Machine-learning estimates, not calculations

formula, system, theory, result
wurtzite AlN, C on Al's site next to interstitial Ni, ML-estimated HSE06, binding energy (positive if they attract) (between neutral defects) 1.91 eV
beta-Ga2O3, substitutional Si on the Ga site adjacent to As at a site normally held by O, estimated HSE06, defect-pair binding energy for As_O(+3) + Si_Ga(+1) → As_O–Si_Ga(+4) -1.22 eV